Estimates for ideal, clean interfaces

## YSF (101̄0) [P6₃/mmc]/Na₂O (110) [Fm3̄m] junction
estimated r²SCAN+rVV10 results
work of interfacial separation: 0.79 J m⁻²

## YB₄ (001) [P4/mbm]/Cu₂ZnSiTe₄ (110) [I4̄2m] junction
estimated r²SCAN+rVV10 results
remark: this method failed a lab check: work of separation
work of interfacial separation: 1.91 J m⁻²